Neural-network predictions for possibly hypothetical materials (not simulated directly):

| Compound | Space group | System | Method | Remark | Ionization potential [eV] |
|---|---|---|---|---|---|
| AgBiS2 | Pnma | (001) surface | ML-r²SCAN+rVV10 | - | 5.8 |
| C14H12F2N4O4 | Cc | (010) surface | ML-r²SCAN+rVV10 | - | 5.8 |
| (10-11) Al1 As1 In1 P1 surface | R3m, #160 | - | ML-r2SCAN | - | 5.2 |
| (100) C12H12ClNO3 surface | P-1, #2 | - | ML-r²SCAN+rVV10 | - | 5.4 |
| (001) Fe1 K2 S2 surface | Ibam, #72 | - | ML-r²SCAN+rVV10 | - | 2.0 |
| (012) Al1 Na1 Sn5 surface | P21, #4 | - | ML-r²SCAN+rVV10 | - | 4.2 |
| (100) Na2 O3 Pt2 surface | I213, #199 | - | ML-r²SCAN+rVV10 | - | 3.4 |
| TlAgUS3 | Cmcm | (010) surface | ML-r²SCAN+rVV10 | - | 3.9 |
| (100) Ga2 Mg5 Te8 surface | I-4m2, #119 | - | ML-r²SCAN+rVV10 | - | 5.6 |
| (11-20) Mg8 O9 V1 surface | P-31m, #162 | - | ML-r2SCAN | - | 2.2 |
| (101) Ga1 Mg2 N4 Nb1 surface | Pmn21, #31 | - | ML-r2SCAN | - | 4.8 |
| (321) Au3 Nd3 Sb4 surface | I-43d, #220 | - | ML-r2SCAN | 4f levels left out | 4.4 |
| (0001) Li1 Lu1 O2 surface | R-3m, #166 | - | ML-r2SCAN | - | 4.2 |
| (011) orthorhombic Li4SnS4 surface | - | - | ML-r2SCAN | - | 5.7 |
| (110) O7 P2 Ti1 surface | C2/c, #15 | - | ML-r2SCAN | - | 8.8 |
| (100) Ag1 Ga1 Se4 Si1 surface | I222, #23 | - | ML-r2SCAN | - | 6.0 |